Rough figures, taken from calculations and perturbed at random

Formula & Space group & Case & Theory & Remark & Result \\
\hline
alpha-Al2O3 & - & Ga–Cl complex (GaAl–ClO) & approximate DFT-HSE06 & - & transition level ε(+1/-1) measured from the VBM 6.81 eV \\
ferroelectric orthorhombic HfO2 & - & C–C complex (CO–CO) & approximate DFT-HSE06 & the host may rearrange around C_O–C_O(+8); C_O–C_O(+8) may not be converged; the host may rearrange around C_O–C_O(+6); C_O–C_O(+6) may not be converged; a level of C_O–C_O may be missing & transition level ε(+8/+6) measured from the VBM 1.54 eV \\
hexagonal La2O3 & P-3m1 & H–N complex (H(i)–N(O)) & approximate DFT-HSE06 & the host may rearrange around N_O–H_i(+2) & transition level ε(+2/0) measured from the VBM 1.2 eV \\
HfZrO4 & Pc & La on Hf's site next to W on Hf's site, an ordered alloy & approximate DFT-HSE06 & - & transition level ε(+1/0) measured from the VBM 3.42 eV \\
InGaZnO4 & P2/m & Zn–Hf complex (ZnGa–HfIn), ordered alloy structure & approximate DFT-HSE06 & - & transition level ε(+1/0) measured from the VBM 1 eV \\
low quartz (SiO2) & - & Zr–C complex (ZrSi–CSi) & approximate DFT-HSE06 & - & transition level ε(0/-1) measured from the VBM 6.3 eV \\
wurtzite GaN & P63mc & Li on Ga's site next to Zn on Ga's site & approximate DFT-HSE06 & - & transition level ε(-1/-2) measured from the VBM 1.53 eV \\
rhombohedral perovskite LaAlO3 & - & H–vacancy complex (H(i)–V(Al)) & approximate DFT-HSE06 & the host may rearrange around v_Al–H_i(+2); the host may rearrange around v_Al–H_i(+1) & transition level ε(+2/+1) measured from the VBM 0.58 eV \\